# Surrogate-model predictions for known or invented materials (not calculations)

With ML-r2SCAN, we obtain for Ni14IrCu in Amm2 a formation energy from the elements of 0.04 eV atom⁻¹.